Surrogate-model predictions

4H-SiC in P6₃mc, No. 186, lutetium-oxygen pair (Lu_C–Oᵢ)
functional: estimated DFT-HSE06
pair binding energy for (Lu_C-Oᵢ)′ formed from Lu_C′ + Oᵢ× (energy cost of separating the pair): 1.32 eV

diamond-cubic Ge in Fd3̄m, No. 227, arsenic-iron pair (As_Ge–Feᵢ)
functional: ML-predicted DFT-HSE06
pair binding energy for neutral pair from neutral constituents (energy cost of separating the pair): 0.04 eV

wurtzite ZnO, aluminum-germanium pair (Al_Zn–Ge_Zn)
functional: ML-estimated DFT-HSE06
pair binding energy for neutral pair from neutral constituents (energy cost of separating the pair): -0.02 eV

β-Ga2O3 in C2/m, Lu on Ga's site next to interstitial Li
functional: estimated DFT-HSE06
pair binding energy for Fermi energy at mid-gap (energy cost of separating the pair): 0.06 eV

molybdenite (MoS₂) in P6₃/mmc, No. 194, carbon-chlorine pair (Cᵢ–Clᵢ)
functional: ML-estimated DFT-HSE06
remark: shallow levels aren't counted
E(+1/0) - E_VBM: 0.81 eV

rutile TiO₂ in P4₂/mnm, No. 136, vacancy-lithium pair (v_Ti–Liᵢ)
functional: surrogate DFT-HSE06
pair binding energy for Fermi energy at mid-gap (energy cost of separating the pair): 0.91 eV

monoclinic HfO2 in P21/c, Ba on Hf's site next to a vacancy of Hf
functional: surrogate DFT-HSE06
pair binding energy for neutral pair from neutral constituents (energy cost of separating the pair): 2.66 eV

zinc-blende GaAs in F4̄3m, No. 216, selenium-lithium pair (Se_As–Liᵢ)
functional: ML-predicted DFT-HSE06
pair binding energy for Fermi energy at the valence band edge (energy cost of separating the pair): -0.42 eV

rutile SnO₂, migration of the rhenium interstitial, charge state +2
functional: estimated DFT-r2SCAN
migration barrier: 1.42 eV

Si2N2O in Cmc21, Nb on Si's site next to Sr on Si's site
functional: ML-predicted DFT-HSE06
remark: shallow levels aren't counted
E(+2/+1) - E_VBM: 0.15 eV

wurtzite GaN in P6₃mc, No. 186, iron-copper pair (Fe_Ga–Cuᵢ)
functional: ML-DFT-HSE06
pair binding energy for neutral pair from neutral constituents (energy cost of separating the pair): 1.64 eV

bixbyite In₂O₃, migration of the palladium interstitial, charge state 0
functional: ML-DFT-r2SCAN
migration barrier: 0.63 eV

α-quartz GeO₂ in P3₁21, No. 152, cadmium-fluorine pair (Cd_Ge–Fᵢ)
functional: ML-predicted DFT-HSE06
pair binding energy for (Cd_Ge-Fᵢ)′′′ formed from Cd_Ge′′ + Fᵢ′ (energy cost of separating the pair): -1.02 eV

cubic Sc₂O₃, magnesium-iron pair (Mg_Sc–Feᵢ)
functional: ML-predicted DFT-HSE06
pair binding energy for (Mg_Sc-Feᵢ)× formed from Mg_Sc′ + Feᵢ• (energy cost of separating the pair): 0.61 eV

wurtzite BeO, niobium-beryllium pair (Nb_Be–Beᵢ)
functional: estimated DFT-HSE06
remark: shallow levels aren't counted
E_CBM - E(−1/−2): 0.91 eV

zircon-type ZrSiO₄, migration of the silver interstitial, charge state +2
functional: ML-DFT-r2SCAN
migration barrier: 0.24 eV

θ-Al₂O₃, migration of the iron interstitial, charge state +2
functional: estimated DFT-HSE06
migration barrier: 0.67 eV

tetragonal ZrO₂, migration of the hafnium interstitial, charge state +4
functional: estimated DFT-r2SCAN
migration barrier: 2.76 eV

cubic CaF₂, oxygen-vacancy pair (O_F–v_F)
functional: estimated DFT-HSE06
remark: shallow levels aren't counted
E(+2/+1) - E_VBM: 1.67 eV

monoclinic InGaZnO₄ in P2/m, No. 10, lithium-hydrogen pair (Li_Ga–Hᵢ), chemically ordered alloy
functional: ML-predicted DFT-HSE06
remark: shallow levels aren't counted
E_CBM - E(0/−1): 2.25 eV

low quartz (SiO₂), tin-potassium pair (Sn_Si–Kᵢ)
functional: ML-predicted DFT-HSE06
remark: shallow levels aren't counted
E(+1/−1) - E_VBM: 4.98 eV

β-Si₃N₄, migration of the zinc interstitial, charge state +2
functional: ML-DFT-r2SCAN
migration barrier: 0.04 eV

wurtzite AlN in P6₃mc, No. 186, boron-chlorine pair (B_Al–Clᵢ)
functional: surrogate DFT-HSE06
pair binding energy for Fermi energy at the conduction band edge (energy cost of separating the pair): 1.1 eV

diamond-cubic C, diffusion of the Ag_C-v_C complex, charge state -2
functional: ML-predicted DFT-HSE06
migration barrier: 8.91 eV

diamond-cubic Si, migration of the zirconium interstitial, charge state +1
functional: estimated DFT-r2SCAN
migration barrier: 2.41 eV

monoclinic ordered Hf₀.₅Zr₀.₅O₂ in Pc, No. 7, silicon-chromium pair (Si_Hf–Crᵢ), chemically ordered alloy
functional: ML-predicted DFT-HSE06
remark: shallow levels aren't counted
E_CBM - E(+2/+1): 2.49 eV

zinc-blende ZnTe, migration of the sulfur interstitial, charge state +2
functional: ML-DFT-r2SCAN
migration barrier: 0.74 eV

HfSiO4 in I41/amd, F on O's site next to S on O's site
functional: ML-estimated DFT-HSE06
remark: shallow levels aren't counted
E(+3/+1) - E_VBM: 1.28 eV